Estimated by a model fitted to DFT

1. cubic scandium trialuminide (100)/cubic sodium bromide (100): surrogate r2SCAN+rVV10 (remark: this method failed a lab check: work of separation) work of separation 0.72 J/m²
2. Pnnm CrB4(100) on P63/mmc Ru(0001): surrogate r2SCAN+rVV10 work of separation 5 J/m²
3. cubic LaPt2 (111)/rhombohedral alumina (0001): surrogate r2SCAN+rVV10 (remark: this method failed a lab check: work of separation) work of separation 2.59 J/m²
4. interface between rhenium (0001) and calcium tungstate (112): surrogate r2SCAN+rVV10 (remark: this method failed a lab check: a work of adhesion's change between two substrates) work of separation 0.93 J/m²
5. tetragonal NbIr (110)/hexagonal molybdenum diselenide (0001): surrogate r2SCAN+rVV10 (remark: this method failed a lab check: work of separation) work of separation 1.6 J/m²
6. tetragonal magnesium fluoride (101)/trigonal SrMg2Sb2 (0001): surrogate r2SCAN+rVV10 work of separation 0.61 J/m²
7. cubic copper (111)/cubic cadmium fluoride (110): surrogate r2SCAN+rVV10 (remark: this method failed a lab check: work of separation) work of separation 1.01 J/m²
8. cubic Co2MnSi (111)/tetragonal barium tritelluride (100): surrogate r2SCAN+rVV10 (remark: this method failed a lab check: work of separation) work of separation 2.31 J/m²
9. monoclinic hafnium triselenide (10-1)/rhombohedral lanthanum aluminate (10-14): surrogate r2SCAN+rVV10 work of separation 0.63 J/m²
10. cubic niobium iron antimonide (110)/hexagonal BaAgSb (10-10): surrogate r2SCAN+rVV10 work of separation 1.11 J/m²
11. trigonal Ti6O (10-10)/hexagonal osmium (10-11): surrogate r2SCAN+rVV10 work of separation 5.74 J/m²
12. cubic thallium chloride (100)/tetragonal zinc aluminum selenide (001): surrogate r2SCAN+rVV10 work of separation 0.61 J/m²
13. cubic sodium (111)/hexagonal niobium nitride (10-11): surrogate r2SCAN+rVV10 work of separation 1.19 J/m²
14. tetragonal indium (101)/rhombohedral Zr3O (0001): surrogate r2SCAN+rVV10 work of separation 2.93 J/m²
15. hexagonal AlTi4N3 (0001)/cubic boron nitride (110): surrogate r2SCAN+rVV10 (remark: this method failed a lab check: work of separation) work of separation 3.99 J/m²
16. rhombohedral PtCoO2 (0001)/indium monoselenide (0001) (P63/mmc): surrogate r2SCAN+rVV10 (remark: this method failed a lab check: work of separation) work of separation 1.74 J/m²